Estimates for ideal, clean interfaces

TiSi₂(010) (Cmcm)/rhombohedral CaPdF₆(101̄1) junction; ML-estimated r²SCAN+rVV10 (remark: this method failed a lab check: work of separation); work of separation per unit area 4.21 J m-2
Pm-3n Nb3Au(110) on P63/mmc Mg(0001); ML-estimated r²SCAN+rVV10; work of separation per unit area 2.63 J m-2